Surrogate-model predictions

We ran ML-estimated HSE06 on N on the O site paired with a O vacancy carrying total charge +1 in HfO2 (space group P21/c) (monoclinic) and found that its rate-limiting migration barrier is 2.31 eV.
We ran ML-HSE06 on a vacancy of N next to interstitial Be in α-GaN and found that its fixed-charge binding energy (q = +1) is 2.68 eV.
When F on O's site next to Te on O's site in monoclinic Ga2O3 is calculated with ML-estimated HSE06, the charge-conserving binding energy for F_O(+1) + Te_O(+4) → F_O–Te_O(+5) is -0.87 eV.
When the Y_Zr-O_i complex in monoclinic ZrO2 (space group P21/c) is calculated with surrogate HSE06 (remark: shallow levels aren't counted), the location of ε(-1/-3) above the valence band edge is 2.65 eV.